Approximate values: calculated results with some random noise added.

For a system consisting of a titanium–carbon defect pair (Ti_Zr–C_O) in monoclinic ZrO2, the approximate PBE0 (+2/-2) defect level above the top of the valence band is about 3.73 eV.
For an amorphous Ti0.50(Si,Ge)0.50 contact to Si0.5Ge0.5 with C replacing Ge at film site 11 (neighbors: 6 Ti + 2 Si, sample 10), approximate HSE06 (VASP, unrelaxed, k points: 2) gives the change in electron Schottky barrier height as about 0.08 eV.
For the change in electron Schottky barrier height for interstitial B in the amorphous film of an a-Ti0.50Ge0.50/Ge contact (site 1, 3 Ti and 5 Ge neighbors, sample 2), the approximate r²SCAN (VASP, unrelaxed, k points: 2) value is -0.26 eV.
Our approximate HSE06 hybrid DFT estimate of the metastable (+2/+1) defect level below the bottom of the conduction band for a vacancy–fluorine defect pair (v_N–F_O) in sinoite (Si2N2O) (remark: F_O–v_N can rearrange into a lower defect) is 4.7 eV.
[approximate HSE06 hybrid DFT] The band offset shift (Ge − Si) for C incorporated on Ge or Si sites at the boundary between the Ge layer and the underlying Si(110) (1.59×10¹⁴ per cm²) is about 0.0 eV.
The entry for MoSSe monolayer (S side down)/Al(111) records the approximate r²SCAN+rVV10 work of separation without relaxation as 0.91 J/m^2.
The binding energy (Fermi energy at the conduction band edge, isolated defects minus complex) that approximate HSE06 hybrid DFT assigns to a zinc–silicon defect pair (Zn_Al–Si_Al) in wurtzite AlN (P63mc, no. 186) is 0.36 eV.
The approximate r2SCAN meta-GGA segregation energy relative to bulk silicon for Be substituting for Ge or Si at the Si0.75Ge0.25/Si(110) heterointerface (0.6×10¹⁴ per cm²) (remark: the alloy is an ordered stand-in) is -0.24 eV.
Entry for Al on In's site next to Ge on In's site in bixbyite In2O3 (Ia-3): approximate HSE06 hybrid DFT binding energy (neutral defects, isolated defects minus complex) = about 0.17 eV.
The approximate PBE0 data give the (+1/0) defect level above the top of the valence band for a fluorine–aluminum defect pair (F_O–Al_Hf) in Hf1 O2 (Pca21, no. 29) as 0.99 eV.
The approximate HSE06+SOC prediction for the ΔEv (Zn0.8125Mg0.1875Se relative to Cd0.25Mg0.75S) of ZnxMg1−xSe (x = 0.8125)/CdxMg1−xS (x = 0.25), (001) orientation, at the in-plane lattice constant of InP is about 1.01 eV.
The table lists the approximate r²SCAN+rVV10 with HSE06 band edges ΔEv (MgF2 relative to Sr2Ge) for P42/mnm MgF2(101) on Pnma Sr2Ge(100) as about -7.8 eV.
When In0.75Ga0.25As/Al0.375Ga0.625As0.5625Sb0.4375 on In0.75Ga0.25As(001) is treated with approximate HSE06+SOC, the ΔEv (In0.75Ga0.25As relative to Al0.375Ga0.625As0.5625Sb0.4375) is about -0.20 eV.
Evaluating the highest transition state energy for dopant hopping for the phosphorus–vacancy pair moving on the nitrogen sublattice in wurtzite GaN (P63mc, no. 186, q=+1) with approximate r2SCAN meta-GGA gives 3.45 eV.
Estimated ΔE (substituting for Ge in Ge atomic layer 2, relative to the main interface site) for the Cu interstitial at the interface between Ge and the Si(110) substrate (1.59×10¹⁴ per cm²) (remark: another sort of site lies lower) (approximate r2SCAN meta-GGA): about -0.26 eV.
This section concerns 1L-MoO3/1L-GaSe (remark: unreliable, as it has next to no gap; this method failed a lab check: barrier for holes), whose ΔEv (GaSe relative to MoO3) in approximate r²SCAN+rVV10 with HSE06 band edges is about 2.43 eV.
For the ΔEc (GaSb relative to InAs0.4375P0.5625) for InAs1−xPx (x = 0.5625)/GaSb, (001) orientation, at the in-plane lattice constant of GaSb, the approximate HSE06+SOC value is about 0.88 eV.
We consider Cl as an interstitial at the interface of Al0.25Ga0.75As on GaAs(001) (1.56×10¹⁴ per cm²), for which the approximate HSE06 hybrid DFT E(interstitial in GaAs bulk) − E(main interface site) is about 0.18 eV.
